Surrogate-model predictions

Task: estimate the estimated HSE06 result for Ba on Si's site next to Zr on Si's site in beta-Si3N4 [P63/m] (remark: shallow levels aren't counted).
Answer: transition level above valence band (-1/-2) 2.43 eV

Q: What does ML-estimated HSE06 give for indium at a zirconium site paired with an yttrium atom occupying a zirconium site in monoclinic ZrO2 [P21/c]?
A: The neutral binding energy is 1.16 eV.

Q: What does ML-estimated HSE06 give for La in interstitial configuration, q = +3 in bulk hexagonal BN?
A: The energy barrier for diffusion (excluding formation) is 0.86 eV.

Task: estimate the ML-r2SCAN result for Zr in interstitial configuration in the +4 charge state in wurtzite GaN.
Answer: migration energy 1.71 eV

Q: What does ML-predicted HSE06 give for Ge on C's site next to interstitial F in diamond?
A: The binding energy (positive if they attract) (Fermi level at the conduction band's bottom) is -0.27 eV.

Q: What does ML-predicted HSE06 give for zirconium at a gallium site beside a phosphorus atom occupying an oxygen site in β-Ga2O3 [C2/m] (remark: shallow levels aren't counted)?
A: The distance of the +6/+4 level below the conduction band is 3 eV.

Q: What does ML-predicted HSE06 give for a nearest-neighbor pair of a Be_i interstitial and W substituting for Ga in zinc-blende GaP [F-43m] (remark: shallow levels aren't counted)?
A: The transition level below conduction band (+3/+2) is 1.81 eV.

Q: What does ML-estimated HSE06 give for interstitial Ni and the C vacancy on neighbouring sites in 3C-SiC (remark: shallow levels aren't counted)?
A: The thermodynamic charge transition level (+1/0) from the valence band is 1.61 eV.

Q: What does ML-HSE06 give for the first-neighbour pair formed by Ti occupying one Al site and an interstitial Na atom in corundum (Al2O3) (remark: shallow levels aren't counted)?
A: The transition level above valence band (0/-2) is 7.86 eV.

Q: What does ML-predicted HSE06 give for In on the Hf site next to a N atom at an interstitial site in monoclinic HfO2?
A: The pair binding energy at total charge 0 is 0.59 eV.

Q: What does ML-estimated HSE06 give for I at a site normally held by O directly beside a single Fe atom replacing Si in α-quartz SiO2?
A: The energy lowering upon pairing, Fe_Si(-1) + I_O(+1) → Fe_Si–I_O(0) is 2 eV.

Q: What does estimated HSE06 give for the first-neighbour pair formed by an interstitial Li atom and Ni at an interstitial site in hexagonal La2O3 (remark: shallow levels aren't counted)?
A: The +2/+1 level relative to the VBM is 2.73 eV.

Q: What does ML-HSE06 give for the nearest-neighbour configuration of one Ge atom in place of a host In atom and the Si-on-In substitution in crystalline InGaZnO4, with Ga and Zn ordered in rows?
A: The binding energy of the pair in charge state +2 is -0.15 eV.

Q: What does ML-predicted r2SCAN give for Cl_Pt–V_Pt pair in Pt [Fm-3m] (fcc)?
A: The migration barrier is 0.79 eV.

Q: What does surrogate HSE06 give for beryllium in place of one tungsten atom next to a missing sulfur atom in bulk 2H-WS2?
A: The binding energy (positive if they attract) (between neutral defects) is 1.5 eV.

Q: What does ML-predicted HSE06 give for N on O's site next to Zn on La's site in rhombohedral LaAlO3?
A: The binding energy for all-neutral constituents is 1.54 eV.

Task: estimate the ML-estimated HSE06 result for interstitial Mn beside an extra, interstitial Li atom in diamond cubic Si [Fd-3m].
Answer: fixed-charge binding energy (q = 0) 0.49 eV

Q: What does ML-estimated HSE06 give for the Re_Zr-Mn_i complex in ZrSiO4 [I41/amd]?
A: The defect-pair binding energy for Re_Zr(-2) + Mn_i(-1) → Re_Zr–Mn_i(-3) is 1.14 eV.

Task: estimate the estimated r2SCAN result for Mo substituting Si and migrating via a Si vacancy in CoSi2 [Fm-3m] (fluorite-type).
Answer: energy barrier for diffusion (excluding formation) 2.17 eV

Task: estimate the ML-estimated r2SCAN result for the Ru interstitial in charge state +2 in Si2N2O [Cmc21] (orthorhombic).
Answer: migration enthalpy 0.97 eV

Q: What does ML-predicted HSE06 give for a vacant Sb site beside Y on the Ga site in zinc-blende GaSb (remark: shallow levels aren't counted)?
A: The energy of the -1/-2 transition above the valence band top is 0.74 eV.

Task: estimate the ML-HSE06 result for a nearest-neighbor pair of Be on the Ga site and B at a Ga site in zinc-blende GaAs.
Answer: E_B (neutral) -0.07 eV

Q: What does ML-DFT-r2SCAN give for vanadium hopping between interstitial positions in bulk 2H-molybdenum(IV) sulfide (3+ charge state)?
A: The migration barrier is 1.27 eV.

Task: estimate the ML-HSE06 result for the 1NN complex of C at a site normally held by O with the O vacancy in cubic Sc2O3 [Ia-3].
Answer: binding energy of the pair in charge state +3 0.31 eV